Machine-learning estimates, not calculations

{"formula": "monoclinic HfO2", "case": "1NN complex of one Si atom in place of a host Hf atom with the Se-on-O substitution", "xc": "ML-HSE06", "remark": "shallow levels aren't counted", "+4/+2 thermodynamic level (from VBM) [eV]": 1.63}
{"formula": "A-type La2O3", "case": "interstitial Li directly beside the O_i defect", "xc": "estimated HSE06", "binding energy (positive if they attract) (Fermi level at mid-gap) [eV]": 0.71}
{"formula": "CaF2", "case": "+1 state of mobile interstitial B, fluorite-type", "xc": "estimated r2SCAN", "long-range migration barrier [eV]": 0.9}
{"formula": "rhombohedral LaAlO3", "case": "Se_O-W_Al complex", "xc": "ML-predicted HSE06", "binding energy when E_F lies at the valence band's top [eV]": -1.79}
{"formula": "zinc-blende GaP", "sg": "F-43m", "case": "Li_Ga substitutional defect paired with a single In atom replacing Ga at nearest-neighbour distance", "xc": "surrogate HSE06", "binding energy associated with In_Ga(0) + Li_Ga(-1) → In_Ga–Li_Ga(-1) [eV]": 0.07}
{"formula": "2H-WS2", "sg": "P63/mmc", "case": "Ga_W-O_i pair", "xc": "surrogate HSE06", "binding energy (positive if they attract) (Ga_W(-1) + O_i(0) → Ga_W–O_i(-1)) [eV]": 0.32}
{"formula": "zinc-blende GaAs", "case": "K on the Ga site paired with Na substituting for Ga", "xc": "ML-HSE06", "remark": "shallow levels aren't counted", "-1/-2 level below the conduction band minimum [eV]": 0.9}
{"formula": "SiC", "sg": "P63mc", "case": "S in interstitial configuration, q = -2, 4H", "xc": "estimated HSE06", "migration barrier [eV]": 1.75}
{"formula": "wurtzite GaN", "case": "first-neighbour pair formed by one Re atom in place of a host Ga atom and an extra Cu atom between lattice sites", "xc": "estimated HSE06", "defect-pair binding energy for Re_Ga(-1) + Cu_i(+1) → Re_Ga–Cu_i(0) [eV]": 1.3}
{"formula": "Si2N2O", "sg": "Cmc21", "case": "Fe_Si-Ga_Si pair", "xc": "ML-predicted HSE06", "association energy for Fe_Si(-1) + Ga_Si(-1) → Fe_Si–Ga_Si(-2) [eV]": -0.67}
{"formula": "zinc-blende ZnTe", "case": "-2 state of Mg substituting Zn and migrating via a Zn vacancy", "xc": "ML-HSE06", "migration barrier [eV]": 1.3}
{"formula": "alpha-quartz SiO2", "sg": "P3221", "case": "Ga_O-C_i pair", "xc": "ML-HSE06", "binding energy (positive if they attract) (Ga_O(-1) + C_i(0) → Ga_O–C_i(-1)) [eV]": 2.66}